{"formula": "Ga₃PTe₃", "sg": "Pc", "xc": "ML-r2SCAN", "predicted band gap Eg [eV]": 0.47}